Crystal & Functional & Remark & n-type Schottky barrier [eV] \\
\hline
IrTe2 on α-Ga2O3(0001) & ML-r²SCAN with HSE06 band edges & this method failed a lab check & 2.5 \\
PdSn on AlGaN2(10-10) & ML-r²SCAN with HSE06 band edges & this method failed a lab check & 2.1 \\
ErAu on InAs(001) & ML-r²SCAN with HSE06 band edges & this method failed a lab check; 4f levels left out & -0.7 \\
Ta₅Si₃/ZnO (101̄0) & ML-r²SCAN with HSE06 band edges & this method failed a lab check & -0.1 \\
W/diamond (001) & ML-r²SCAN with HSE06 band edges & this method failed a lab check & 4.2 \\
Lu₃Si₅/AlP (110) & ML-r²SCAN with HSE06 band edges & this method failed a lab check & 0.6 \\
NiP3 on 4H-SiC(0001) & ML-r²SCAN with HSE06 band edges & this method failed a lab check & 0.7 \\
Ag3Sn on AlP(001) & ML-r²SCAN with HSE06 band edges & this method failed a lab check & 0.9 \\